# Output of a DFT surrogate (not simulated directly)

Formula & Method & Remark & Electron barrier height [eV] \\
\hline
W5Si3 on α-Ga2O3(0001) & ML-r²SCAN with HSE06 band edges & this method failed a lab check & 0.6 \\